Properties predicted by machine learning for possibly hypothetical materials:

Q: What does ML-r2SCAN+rVV10 give for cubic zinc sulfide (110) on Sr<sub>3</sub>P<sub>2</sub>O<sub>8</sub>(0001) (remark: this method failed a lab check)?
A: The work of separation is 0.34 J/m².

Q: What does ML-r2SCAN with HSE06 band edges give for the Al<sub>Si</sub> defect in monoclinic barium disilicate (remark: further charges may be stable)?
A: The transition level above valence band (0/-1) is 1.74 eV.

Task: estimate the ML-DD-RSH-CAM result for the Cr<sub>Cu</sub> defect in Cu<sub>2</sub>Al<sub>2</sub>SeS<sub>3</sub> (C2) (remark: further charges may be stable).
Answer: transition level above valence band (0/-1) 3.52 eV

Q: What does ML-r2SCAN+rVV10 give for Ag2Ga2Te3Se (C2) (at 300 K)?
A: The isotopically pure lattice thermal conductivity is 0.99 W/(m K).

Q: What does an ML model of the study of adsorption in HSE06+D4 (starting from r2SCAN+rVV10's structures) give for Pd<sub>15</sub>GaSn<sub>4</sub>(115) surface (P4/mmm)?
A: The adsorption energy of CO by HSE06+D4 is -1.93 eV.

Task: estimate the ML-r2SCAN+rVV10 result for Mg<sub>3</sub>Rh<sub>2</sub>Cu<sub>2</sub>CdSb<sub>4</sub>(110) surface (P-4m2).
Answer: work function 4.28 eV

Q: What does ML-r2SCAN with HSE06's shift give for SiO<sub>2</sub>-Y<sub>2</sub>O<sub>3</sub>-La<sub>2</sub>O<sub>3</sub>-ZrO<sub>2</sub> glass (molar ratio 62.3:17.2:15.2:5.3) (remark: a learned potential made the glass; this method failed a lab check)?
A: The estimated Tauc gap is 6.09 eV.

Q: What does ML-r²SCAN give for Au<sub>2</sub>BiF<sub>6</sub> (Pmn2<sub>1</sub>) (remark: without LO-TO splitting)?
A: The highest zone-center phonon frequency is 470 cm⁻¹.

Q: What does ML-r²SCAN give for CaHf<sub>2</sub>B<sub>2</sub>O<sub>8</sub>(1-10) surface (P-1) (from the bulk band edges)?
A: The ionization potential is 6.83 eV.

Q: What does an ML model of a dielectric-dependent hybrid with spin–orbit coupling give for the BaGe<sub>0.5</sub>Sn<sub>0.5</sub>O<sub>3</sub>/SrHf<sub>0.5</sub>Zr<sub>0.5</sub>O<sub>3</sub> heterojunction grown on SrZr<sub>0.5</sub>Ti<sub>0.5</sub>O<sub>3</sub>(001) (remark: this method failed a lab check)?
A: The electron barrier from the first layer into the second is 3.85 eV.

Task: estimate the ML-r²SCAN result for ThRh<sub>2</sub>La<sub>3</sub>(100) surface (Cmmm).
Answer: work function 2.74 eV

Task: estimate the ML-r2SCAN and r2SCAN+rVV10 result for BaIn<sub>2</sub>Se<sub>2</sub>S<sub>2</sub> (P-1).
Answer: electronic permittivity 5.32

Task: estimate the ML-r²SCAN result for TiNbAl<sub>8</sub>B<sub>8</sub>Pt<sub>30</sub> (P-3m1).
Answer: bulk modulus 233 GPa

Task: estimate the ML-r²SCAN result for Ba<sub>2</sub>AgAu<sub>4</sub>Ge<sub>3</sub> (P-4m2).
Answer: formation energy -0.51 eV per atom

Task: estimate the ML-r²SCAN result for MgIn<sub>2</sub>SiSb<sub>4</sub> (I-42m).
Answer: shear modulus 22.6 GPa

Task: estimate the ML model of the study of a defect (r2SCAN+rVV10, against HSE06's band edges) result for the S<sub>i</sub> defect in Al<sub>4</sub>BiSb<sub>3</sub> (I-42m) (remark: further charges may be stable).
Answer: defect's formation energy in mid-gap, under the growth that favours it 2.74 eV